Predictions of a model fitted to DFT for real and hypothetical materials

Formula	Symmetry	System	Functional	Remark	Result
Au3In3La21Ba4	I4/mmm	-	ML-DFT-r2SCAN	-	compression modulus 27.5 GPa
Ag3Sn(001) [Pmmn] on aluminum(111) [Fm-3m], lattice match 2	-	-	ML-r2SCAN+rVV10	this method failed a lab check	work of separation W_sep 1.55 J/m2
SnGaTi6	Pm-3	-	ML-DFT-r2SCAN	-	free-carrier plasma frequency 2.61 eV
Zr2HfCa3N6	P-3m1	(10-14) face	ML-r2SCAN+rVV10	-	surface energy per unit area 1.32 J/m2